Surrogate-model predictions

formula  space group  case  theory  result
wurtzite zinc oxide  P6_3mc, #186  pair made of the cobalt interstitial and the lithium interstitial  ML-predicted HSE06 hybrid DFT  binding energy (positive if they attract) (Fermi level at the valence band's top) -1.09 eV
cubic boron nitride  -  pair made of a nitrogen vacancy and the fluorine interstitial  estimated HSE06 hybrid DFT  binding energy (positive if they attract) (v_N(+1) + F_i(0) → v_N–F_i(+1)) 3.96 eV
monoclinic gallium(III) oxide  -  pair made of lithium at the gallium position and the nitrogen interstitial  ML-estimated HSE06 hybrid DFT  binding energy (positive if they attract) (between neutral defects) 3.52 eV
bixbyite indium(III) oxide  Ia-3, #206  pair made of silicon at the indium position and titanium at the indium position  ML-predicted HSE06 hybrid DFT  binding energy (positive if they attract) (between neutral defects) -0.03 eV
wurtzite aluminum nitride  P6_3mc, #186  pair made of the hydrogen interstitial and the potassium interstitial  surrogate HSE06 hybrid DFT  binding energy (positive if they attract) (between neutral defects) 4.15 eV
monoclinic zirconium dioxide  P2_1/c, #14  pair made of nitrogen at the oxygen position and zinc at the zirconium position  estimated HSE06 hybrid DFT  binding energy (positive if they attract) (between neutral defects) 3.34 eV
diamond-cubic germanium  Fd-3m, #227  pair made of a substitutional gold atom and a substitutional gallium atom  ML-HSE06 hybrid DFT  binding energy (positive if they attract) (Fermi level at the valence band's top) 0.51 eV
monoclinic hafnia  -  pair made of molybdenum at the hafnium position and scandium at the hafnium position  ML-estimated HSE06 hybrid DFT  binding energy (positive if they attract) (Mo_Hf(+2) + Sc_Hf(-1) → Mo_Hf–Sc_Hf(+1)) 0.55 eV
4H-silicon carbide  -  pair made of boron at the carbon position and magnesium at the silicon position  surrogate HSE06 hybrid DFT  binding energy (positive if they attract) (Fermi level at the conduction band's bottom) -1.76 eV
diamond cubic silicon  -  pair made of the manganese interstitial and the oxygen interstitial  surrogate HSE06 hybrid DFT  binding energy (positive if they attract) (Fermi level at the valence band's top) 0.62 eV
alpha-gallium nitride  -  pair made of antimony at the gallium position and strontium at the gallium position  estimated HSE06 hybrid DFT  binding energy (positive if they attract) (between neutral defects) 3.44 eV
zinc-blende InP  F-43m  Be on In's site next to Re on In's site  estimated HSE06 hybrid DFT  binding energy (positive if they attract) (Fermi level at the conduction band's bottom) 0 eV